Estimates for ideal, clean interfaces

Q: What does surrogate r2SCAN+rVV10 give for a NbRh3(100) [Pm-3m]/TiTc(100) [Pm-3m] junction?
A: The work of separation W_sep is 4.97 J/m^2.

Q: What does surrogate r2SCAN+rVV10 give for P4/mbm Nb3Si2(111) on Pm-3m YbIn(100)?
A: The work of separation W_sep is 2.72 J/m^2.

Q: What does surrogate r2SCAN+rVV10 give for a ScPd3(110) [Pm-3m]/ThRh3(100) [Pm-3m] junction?
A: The work of separation W_sep is 4.18 J/m^2.

Task: estimate the surrogate r2SCAN+rVV10 result for R32 Ni3Se2(01-12) on P2/c MgWO4(110) (remark: this method failed a lab check: work of separation).
Answer: work of separation W_sep 0.66 J/m^2

Task: estimate the surrogate r2SCAN+rVV10 result for a CuAlO2(01-12) [R-3m]/CoCr2O4(110) [Fd-3m] junction.
Answer: work of separation W_sep 1.34 J/m^2

Q: What does surrogate r2SCAN+rVV10 give for a TlI(001) [Cmcm]/Li2Te(110) [Fm-3m] junction?
A: The work of separation W_sep is 0.56 J/m^2.

Q: What does surrogate r2SCAN+rVV10 give for a MgPd(111) [Pm-3m]/CuI(111)B [F-43m] junction (remark: this method failed a lab check: work of separation)?
A: The work of separation W_sep is 1.19 J/m^2.

Q: What does surrogate r2SCAN+rVV10 give for a HfO2(001) [P42/nmc]/B(01-12) [R-3m] junction?
A: The work of separation W_sep is 3.01 J/m^2.

Q: What does surrogate r2SCAN+rVV10 give for P213 RhSi(100) on Cmc21 WP2(010)?
A: The work of separation W_sep is 1.78 J/m^2.

Q: What does surrogate r2SCAN+rVV10 give for Fm-3m InTe(110) on Fm-3m NaBr(100) (remark: this method failed a lab check: work of separation)?
A: The work of separation W_sep is 0.3 J/m^2.

Task: estimate the surrogate r2SCAN+rVV10 result for a Zr5Te4(110) [I4/m]/Fe(110) [Im-3m] junction.
Answer: work of separation W_sep 2.09 J/m^2

Task: estimate the surrogate r2SCAN+rVV10 result for R-3m PdCoO2(0001) on Cmcm NiB(010).
Answer: work of separation W_sep 4.23 J/m^2